Estimated by a model fitted to DFT

When a Fddd silver sulfate (001)/P6$_{3}$/mmc lithium niobite (0001) junction is calculated with ML-predicted r²SCAN+rVV10, the ideal work of separation is 1.08 J/m2.

We ran ML-predicted r²SCAN+rVV10 on Fddd TiGe2(001) on P213 CoSi(100) and found that its ideal work of separation is 2.82 J/m2.